Values estimated by a neural network for real and hypothetical materials (not calculations).

monoclinic I₂Br (#5) by ML-r²SCAN+rVV10 → energy separation between the two highest valence bands 0.075 eV
orthorhombic At₃ClF₂ (#63) by ML-r²SCAN+rVV10 → energy separation between the two highest valence bands 0.035 eV
triclinic C₃₀H₃₀Er₂As₂O₁₆ (#2) by ML-r²SCAN+rVV10 → energy separation between the two highest valence bands 0.057 eV
trigonal Ga₂ZnAs (gallium zinc arsenide) (#159) by ML-r²SCAN+rVV10 → energy separation between the two highest valence bands 0.068 eV
K2SbP2 (P-1) by ML-r²SCAN+rVV10 → energy separation between the two highest valence bands 0.467 eV
orthorhombic RbSTlBi (#55) by ML-r²SCAN+rVV10 → energy separation between the two highest valence bands 0.061 eV
triclinic Na₆AsSe₅At (#1) by ML-r2SCAN → energy separation between the two highest valence bands 0.013 eV
ZnGa2Se2Te2 (P-1) by ML-r2SCAN → energy separation between the two highest valence bands 0.122 eV
Na3Li2La9Si5Bi6O35 (P63) by ML-r2SCAN → energy separation between the two highest valence bands 0.002 eV
monoclinic Cs₂SrCeS₄ (cesium strontium cerium sulfide) (#10) by ML-r²SCAN+rVV10 → energy separation between the two highest valence bands 0.165 eV
monoclinic C₁₀H₁₃N₃O₇ (#4) by ML-r²SCAN+rVV10 → energy separation between the two highest valence bands 0.001 eV
monoclinic Pd₅Cs₄Fr₆Cl₁₀F₁₀ (#8) by ML-r²SCAN+rVV10 → energy separation between the two highest valence bands 0.020 eV
tetragonal C₂₀H₂₀Se₄Sn (#82) by ML-r²SCAN+rVV10 → energy separation between the two highest valence bands 0.003 eV
triclinic Tb₂Si₄CN₆ (#2) by ML-r2SCAN → energy separation between the two highest valence bands 0.076 eV
tetragonal AgZn₂AlO₄ (silver zinc aluminum oxide) (#121) by ML-r2SCAN → energy separation between the two highest valence bands 0.544 eV
orthorhombic Hg₄Sb₂O₇ (#62) by ML-r2SCAN → energy separation between the two highest valence bands 0.001 eV
triclinic C₁₅H₁₀N₂ORu (#2) by ML-r²SCAN+rVV10 → energy separation between the two highest valence bands 0.014 eV
triclinic Ca₈H₃₆Y₄F₁₆P₄ (#2) by ML-r²SCAN+rVV10 → energy separation between the two highest valence bands 0.914 eV
ThBe2P2Se2O15 (Pc) by ML-r2SCAN → energy separation between the two highest valence bands 0.001 eV
rhombohedral SrCaO₄ (strontium calcium oxide) (#167) by ML-r²SCAN+rVV10 → energy separation between the two highest valence bands 0.017 eV
triclinic C₄H₈Br₄PTe (#2) by ML-r²SCAN+rVV10 → energy separation between the two highest valence bands 0.220 eV
monoclinic SnCdAg₂Te₂Se₂ (#5) by ML-r²SCAN+rVV10 → energy separation between the two highest valence bands 0.007 eV
Rb6Ge2O7 (P21/c) by ML-r2SCAN → energy separation between the two highest valence bands 0.000 eV
tetragonal Tl₂SeI₂Br₄ (#87) by ML-r²SCAN+rVV10 → energy separation between the two highest valence bands 0.125 eV